# Surrogate-model predictions for materials that may not exist

When Ba4IrAs (I4/mcm) is calculated with ML-r2SCAN, the imaginary part of the dielectric function at 633 nm is 8.0.

When BaSr4Ca (#12) is calculated with ML-r2SCAN, the imaginary part of the dielectric function at 633 nm is 5.6.

When Au2AgGe (#123) is calculated with ML-r2SCAN, the imaginary part of the dielectric function at 633 nm is 22.3.

We ran ML-r2SCAN on Ba4Mg12In3GaRu2 (#71) and found that its imaginary part of the dielectric function at 633 nm is 18.7.

When Nd3Zn4Si4 (Immm) is calculated with ML-r2SCAN, the imaginary part of the dielectric function at 633 nm is 19.9.

When V2Cu3Pd3 (#35) is calculated with ML-r2SCAN, the imaginary part of the dielectric function at 633 nm is 28.4.

When Mg2Ir5ZnB2 (#127) is calculated with ML-r2SCAN, the imaginary part of the dielectric function at 633 nm is 12.5.

We ran ML-r2SCAN on RhLi2In (P42/mmc) and found that its imaginary part of the dielectric function at 633 nm is 11.2.

When Yb6Nb5Si10Ir9 (#123) is calculated with ML-r2SCAN, the imaginary part of the dielectric function at 633 nm is 18.1.

We ran ML-r2SCAN on CaRu2As2 (#139) and found that its imaginary part of the dielectric function at 633 nm is 16.1.

We ran ML-r2SCAN on LaCuAuGa2 (#129) and found that its imaginary part of the dielectric function at 633 nm is 15.5.

When Ca5Zn2In (Pbam) is calculated with ML-r2SCAN, the imaginary part of the dielectric function at 633 nm is 10.1.

When HfNb2Si6 (#21) is calculated with ML-r2SCAN, the imaginary part of the dielectric function at 633 nm is 18.9.

When Sr4AuBi2 (#166) is calculated with ML-r²SCAN+rVV10, the imaginary part of the dielectric function at 633 nm is 6.1.

We ran ML-r2SCAN on PrScSiGePd5 (#26) and found that its imaginary part of the dielectric function at 633 nm is 19.1.

When Ba2Ag17 (#166) is calculated with ML-r2SCAN, the imaginary part of the dielectric function at 633 nm is 7.1.

When Rh5IrP4 (#12) is calculated with ML-r2SCAN, the imaginary part of the dielectric function at 633 nm is 20.1.

When BaZn2Ga2 (#123) is calculated with ML-r2SCAN, the imaginary part of the dielectric function at 633 nm is 18.3.

We ran ML-r2SCAN on HfMo3N4 (#221) and found that its imaginary part of the dielectric function at 633 nm is 19.3.

We ran ML-r2SCAN on Zr2Al2Ni3Ir4Pd2 (#189) and found that its imaginary part of the dielectric function at 633 nm is 25.2.

When Sr2NiPd (#11) is calculated with ML-r2SCAN, the imaginary part of the dielectric function at 633 nm is 13.6.

We ran ML-r2SCAN on Y4Cu4Hg3Ru2Pt (#71) and found that its imaginary part of the dielectric function at 633 nm is 21.9.

We ran ML-r2SCAN on Sc5Ag2Ga5 (#71) and found that its imaginary part of the dielectric function at 633 nm is 20.0.

When Sr2Ir4LaSn3 (#115) is calculated with ML-r2SCAN, the imaginary part of the dielectric function at 633 nm is 15.7.